Rough figures, taken from calculations and perturbed at random

A C–Ge defect pair (C_O–Ge_Al) in alpha-Al2O3 was studied in approximate DFT-HSE06 (remark: C_O–Ge_Al(+4) may not be converged; C_O–Ge_Al(+3) has rearranged away from the named sites; the host may rearrange around C_O–Ge_Al(+4)), where its trap level Et − Ev (4+/3+) equals 1.44 eV.
S on O's site next to S on O's site in monoclinic HfO2 [P21/c] was studied in approximate DFT-HSE06 (remark: a level of S_O–S_O may be missing), where its association energy (positive means attraction) for S_O^0 + S_O^2+ → (S_O-S_O)^2+ equals 1.41 eV.